Mn<sub>3</sub>PdTa<sub>5</sub> (P6/mmm) by ML-r2SCAN meta-GGA (remark: without LO-TO splitting) => highest zone-center phonon 337 cm-1
F<sub>8</sub>HoSb (P2<sub>1</sub>/m) by ML-r2SCAN meta-GGA (remark: without LO-TO splitting) => highest zone-center phonon 712 cm-1
GaNb4S8 (F-43m) by ML-r2SCAN meta-GGA (remark: without LO-TO splitting) => highest zone-center phonon 419 cm-1
Ba<sub>5</sub>FO<sub>8</sub>S<sub>4</sub>V<sub>3</sub> (P1) by ML-r2SCAN meta-GGA (remark: without LO-TO splitting) => highest zone-center phonon 932 cm-1
O<sub>16</sub>Ru<sub>3</sub>V<sub>2</sub>Zn<sub>3</sub> (R-3) by ML-r2SCAN meta-GGA (remark: without LO-TO splitting) => highest zone-center phonon 864 cm-1
Li<sub>2</sub>MgO<sub>8</sub>Si<sub>3</sub> (P2<sub>1</sub>) by ML-HSE06 hybrid DFT (remark: without LO-TO splitting) => highest zone-center phonon 1158 cm-1
Bi<sub>2</sub>O<sub>8</sub>V<sub>3</sub> (P-1) by ML-PBEsol+U (remark: without LO-TO splitting) => highest zone-center phonon 691 cm-1
Mg<sub>2</sub>SeTe (P3m1) by ML-r2SCAN+rVV10 (remark: without LO-TO splitting) => highest zone-center phonon 295 cm-1
PbRb<sub>2</sub>S<sub>4</sub>Zn (I-42m) by ML-r2SCAN meta-GGA (remark: without LO-TO splitting) => highest zone-center phonon 325 cm-1
C<sub>2</sub>F<sub>2</sub>OPb<sub>2</sub>Zr<sub>2</sub> (Pc) by ML-r2SCAN+U (remark: without LO-TO splitting) => highest zone-center phonon 798 cm-1
BiAt<sub>2</sub>H<sub>10</sub>C<sub>12</sub>IN<sub>2</sub> (P-1) by ML-r2SCAN+rVV10 (remark: without LO-TO splitting) => highest zone-center phonon 3167 cm-1
Cu<sub>4</sub>O<sub>5</sub>Sn (P2/m) by ML-r2SCAN meta-GGA (remark: without LO-TO splitting) => highest zone-center phonon 664 cm-1